Rough figures, taken from calculations and perturbed at random

compound  space group  system  theory  remark  result
monoclinic HfO2  -  S on O's site next to interstitial N  approximate HSE06  S_O–N_i(+1) can rearrange into a lower defect; S_O–N_i can rearrange into a lower defect; N_i can rearrange into a lower defect; a level of S_O–N_i may be missing  binding energy for S_O(0) + N_i(+1) → S_O–N_i(+1) 1.29 eV
HfZrO4  Pc  nearest-neighbor pair of La on the Zr site and C on the O site, an ordered alloy  approximate HSE06  the host may rearrange around C_O–La_Zr(+3); the host may rearrange around C_O(+4)  binding energy for E_F pinned at mid-gap 0.95 eV
4H-SiC  -  C on Si's site next to N on C's site  approximate HSE06  -  binding energy (positive if they attract) (C_Si(0) + N_C(+1) + e⁻ → C_Si–N_C(0)) 1.94 eV
monoclinic ZrO2  -  C_O-C_O complex  approximate HSE06  a level of C_O–C_O may be missing  distance of the -2/-4 level below the conduction band 0.96 eV
α-quartz SiO2  P3221  nearest-neighbour configuration of the C-on-O substitution and a single B atom replacing Si  approximate HSE06  B_Si–C_O(+3) may not be converged; the host may rearrange around B_Si–C_O(+3)  transition level for +3/+1 relative to the VBM 1.13 eV
wurtzite GaN  -  nearest-neighbour pair of the Be interstitial and substitutional Mg on the Ga site  approximate HSE06  -  fixed-charge binding energy for Mg_Ga(-1) + Be_i(+2) → Mg_Ga–Be_i(+1) 1.05 eV
silicon  -  platinum substituting for silicon next to sulfur on the silicon site  approximate HSE06  -  binding energy (positive if they attract) (between neutral defects) 1.69 eV
α-Al2O3  -  Ca_Al-H_i pair  approximate HSE06  -  +2/+1 level below the conduction band minimum 7.74 eV
MgO  Fm-3m  F_O-F_O complex  approximate HSE06  -  fixed-charge binding energy for F_O(+1) + F_O(+1) → F_O–F_O(+2) -0.27 eV